Surrogate-model predictions

| crystal | space group | case | theory | remark | result |
|---|---|---|---|---|---|
| rhombohedral LaAlO3 | - | Ni on the Al sublattice directly beside Sr substituting for La | ML-estimated HSE06 | shallow levels aren't counted | 0/-1 charge-state transition energy above the VBM 1.11 eV |
| monoclinic ZrO2 | - | Cl on the O site paired with Fe in place of one Zr atom | ML-predicted HSE06 | - | association energy for Cl_O(+1) + Fe_Zr(0) → Cl_O–Fe_Zr(+1) 0.85 eV |
| alpha-Al2O3 | - | K-on-Al substitution next to substitutional As on the O site | estimated HSE06 | - | charge-neutral pair binding energy 4.31 eV |
| monoclinic HfO2 | - | Ag replacing a Hf atom next to Y in place of one Hf atom | surrogate HSE06 | - | binding energy (positive if they attract) (Ag_Hf(0) + Y_Hf(-1) → Ag_Hf–Y_Hf(-1)) 0.5 eV |
| 4H-SiC | - | substitutional Be on the C site directly beside a single Zr atom replacing C | ML-estimated HSE06 | shallow levels aren't counted | thermodynamic +1/0 level above the valence band 1.2 eV |
| wurtzite GaN | - | single Ga interstitial next to substitutional F on the N site | surrogate HSE06 | - | binding energy (attraction positive) for F_N(+2) + Ga_i(+1) → F_N–Ga_i(+3) 0.29 eV |
| zinc-blende ZnS | F-43m | complex of B in place of one Zn atom and Si replacing a Zn atom | estimated HSE06 | shallow levels aren't counted | transition level above valence band (+3/+1) 1.88 eV |
| wurtzite AlN | P63mc | In on the Al site paired with Y on the Al site | estimated HSE06 | shallow levels aren't counted | thermodynamic charge transition level (+1/0) from the valence band 0.13 eV |
| anatase TiO2 | I41/amd | nearest-neighbor pair of lanthanum at a titanium site and substitutional hafnium on the titanium sublattice | ML-predicted HSE06 | - | binding energy (positive if they attract) (Fermi level at the conduction band's bottom) -0.08 eV |
| SiO2 | P3221 | H migration by the interstitial mechanism, α-quartz, charge +1 | ML-predicted HSE06 | - | migration barrier 0.42 eV |
| CdTe | F-43m | P atom at an interstitial site with charge 0, zinc-blende | ML-predicted HSE06 | - | rate-limiting migration barrier 0.56 eV |
| silicon | - | Mn_i-Si_i complex | ML-HSE06 | - | binding energy (positive if they attract) (Mn_i(0) + Si_i(-1) → Mn_i–Si_i(-1)) 2.33 eV |